Estimates for ideal, clean interfaces

crystal; method; work of separation [J/m²]
strontium(0001) (P63/mmc) on a tantalum(111) (Im-3m) substrate; ML-predicted r²SCAN+rVV10; 2.05
TiGa3(101) (I4/mmm) on an YNi2(110) (Fd-3m) substrate; ML-predicted r²SCAN+rVV10; 3.66